These notes report only estimates from a machine-learned model of what the named methods would give, not calculations or measurements. Some random noise has been added.

For the Ni₂P (relaxed from COD 1537576)/Ge (111) heterointerface hosting substitutional S on the Ge site (remark: an idealized interface), ML-predicted r²SCAN gives the interfacial segregation energy as -2.1 eV.
In the case of a single Sc interstitial placed at the a-Y₂O₃-on-Si (100) interface (remark: an idealized interface; a learned potential made the glass), the segregation energy (energy change on moving the dopant from inside the semiconductor to its most stable interface site) from ML-predicted r²SCAN is about -3.3 eV.
When As_Si-C_N in beta-trisilicon tetranitride is treated with ML-predicted HSE, the binding energy (positive if they attract) (between neutral defects) is 4.8 eV.
Density functional theory with ML-predicted HSE puts the total binding energy (neutral cluster relative to all its separate neutral parts, positive if bound) for a vacancy whose nearest neighbours include two P and one S in elemental silicon at about 6.2 eV.
